Approximate values from a learned model for known or invented materials:

When amorphous Ge40Si12Sn9S39 is calculated with ML-r2SCAN+rVV10 (remark: a learned potential made the glass), the Young's modulus is 42 GPa.
When a-As$_{14}$Se$_{86}$ (at.%) is calculated with ML-r2SCAN+rVV10 (remark: a learned potential made the glass), the Young's modulus is 12 GPa.
We ran ML-r2SCAN+rVV10 on a-(SnO$_2$)$_{0.65}$(ZnO)$_{0.22}$(ZrO$_2$)$_{0.13}$ (remark: a learned potential made the glass) and found that its Young's modulus is 124 GPa.
We ran ML-r2SCAN+rVV10 on a-(SiO$_2$)$_{0.97}$(GeO$_2$)$_{0.03}$ (remark: a learned potential made the glass) and found that its Young's modulus is 67 GPa.
When a-HfO$_2$–ZrO$_2$ (84 mol% HfO$_2$, 16 mol% ZrO$_2$) is calculated with ML-r2SCAN+rVV10 (remark: a learned potential made the glass), the Young's modulus is 150 GPa.
When a-(SiO$_2$)$_{0.707}$(Na$_2$O)$_{0.105}$(GeO$_2$)$_{0.133}$(ZrO$_2$)$_{0.055}$ is calculated with ML-r2SCAN+rVV10 (remark: a learned potential made the glass), the Young's modulus is 58 GPa.
When a-(CaO)$_{0.446}$(Ga$_2$O$_3$)$_{0.153}$(SiO$_2$)$_{0.28}$(B$_2$O$_3$)$_{0.121}$ is calculated with ML-r2SCAN+rVV10 (remark: a learned potential made the glass), the Young's modulus is 69 GPa.
We ran ML-r2SCAN+rVV10 on amorphous Sn47Zn28Sb25 oxide (remark: a learned potential made the glass) and found that its Young's modulus is 113 GPa.